Q: What does ML-RPBE give for Ba2RhZn (01-18) (R3m, no. 160)?
A: The adsorption energy of H by RPBE is -0.40 eV.

Task: estimate the ML model of the study of adsorption in HSE06+D4 (starting from r2SCAN's structures) result for the (010) surface of Sc7MoN8 (Cmmm).
Answer: adsorption energy of H by HSE06+D4 -0.29 eV

Q: What does ML-r2SCAN meta-GGA give for ordered BaSi0.5Ge0.5NiO4 (100) (Fd-3m, no. 227)?
A: The adsorption energy of F by r2SCAN is -0.48 eV.

Task: estimate the ML-r2SCAN meta-GGA result for the (111) surface of Yb6Cu22Al (Fm-3m).
Answer: adsorption energy of OH by r2SCAN -1.94 eV

Task: estimate the ML-RPBE result for RaCu2PSb (01-18) (R3m, no. 160).
Answer: adsorption energy of S by RPBE -1.05 eV

Task: estimate the ML model of the study of adsorption in HSE06+D4 (starting from r2SCAN's structures) result for Cu8Ge8O7N8S (10-1) (Cm, no. 8).
Answer: adsorption energy of F by HSE06+D4 -0.31 eV

Task: estimate the ML model of the study of adsorption in HSE06 (starting from r2SCAN's structures) result for BaGa2ZrO6 (001) (P-1, no. 2).
Answer: adsorption energy of F by HSE06 2.37 eV

Q: What does an ML model of the study of adsorption in HSE06 (starting from r2SCAN+rVV10's structures) give for the (10-14) surface of Sr3CaGe8 (R32)?
A: The adsorption energy of S by HSE06 is -1.49 eV.